Formula  Symmetry  Case  Functional  Remark  Result
Dy(SeO<sub>3</sub>)F  Pnma, no. 62  F–O antisite pair, charge: 0  ML-r²SCAN  -  ΔE for site exchange of a nearby atom pair 2.51 eV
crystalline Cr3Be on amorphous ZrO2  -  -  ML-r²SCAN  a learned potential made the glass; this method failed a lab check  metal gate effective work function 3.92 eV
Y<sub>3</sub>MnCo<sub>8</sub>(02-21)  R-3m, no. 166  -  ML-r²SCAN  -  surface formation energy 1.81 J/m^2
Si<sub>17</sub>Sb<sub>42</sub>Se<sub>21</sub>S<sub>20</sub> glass  -  -  ML-HSE06  a learned potential made the glass  estimated band gap E<sub>g</sub> excluding band-tail states 1.76 eV
pyroxene-type BiGaO<sub>3</sub>(001) on top of tetragonal K<sub>2</sub>HgO<sub>2</sub>(001)  -  -  ML-r2SCAN+rVV10  this method failed a lab check  work per unit area to separate the interface into two free surfaces 0.33 J/m^2
W<sub>2</sub>SeS<sub>3</sub>  Pm, no. 6  H<sub>i</sub>  ML-DD-RSH-CAM  further charges may be stable  transition level ε(+1/0) measured from the VBM 1.12 eV
Li<sub>2</sub>FeTiO<sub>4</sub>  Pm, no. 6  -  ML-r2SCAN+U  -  shear modulus μ 65 GPa
Sr<sub>2</sub>BiAlO<sub>5</sub>  Pc, no. 7  at 300 K  ML-r²SCAN  -  isotopically pure lattice thermal conductivity 1.78 W/(m·K)